ML-r2SCAN gives K2NbO2F3 in Pnma (at 300 K) an isotopically pure lattice thermal conductivity of 1.2 W/mK.
ML-r2SCAN gives Zn3TiO5 in No. 31 (300 K) an isotopically pure lattice thermal conductivity of 8 W/mK.
ML-r2SCAN gives Cr3HgBi6O19 in No. 64 (300 K) an isotopically pure lattice thermal conductivity of 0.9 W/mK.
ML-r2SCAN predicts that InAs23 in No. 223 (300 K) has an isotopically pure lattice thermal conductivity of 1.5 W/mK.